Estimated by a model fitted to DFT

1. Pbam PbZrO3(001) on I-4 ZnIn2Te4(100): ML-predicted r2SCAN+rVV10 interface separation energy 0.42 J m-2
2. tetragonal ZrSiS (001)/orthorhombic GeAsSe (001) stack: ML-predicted r2SCAN+rVV10 (remark: this method failed a lab check: work of separation) interface separation energy 0.41 J m-2
3. cubic RhSi (100)/cubic Si (111) stack: ML-predicted r2SCAN+rVV10 (remark: this method failed a lab check: work of separation) interface separation energy 2.59 J m-2
4. tetragonal VNi₃ (101)/cubic Ge (100) stack: ML-predicted r2SCAN+rVV10 (remark: this method failed a lab check: work of separation) interface separation energy 3.4 J m-2
5. F-43m InP(110) on P63/mmc Li3As(10-11): ML-predicted r2SCAN+rVV10 interface separation energy 0.92 J m-2
6. cubic Mg₃NF₃ (100)/monoclinic Sc₂Si₂O₇ (010) stack: ML-predicted r2SCAN+rVV10 interface separation energy 1.53 J m-2
7. orthorhombic Ni₂Si (001)/TiSi₂ (021) (Cmcm) stack: ML-predicted r2SCAN+rVV10 interface separation energy 3.61 J m-2
8. hexagonal Hf₅Al₃N (101̄0)/monoclinic TaAs₂ (201̄) stack: ML-predicted r2SCAN+rVV10 interface separation energy 2.99 J m-2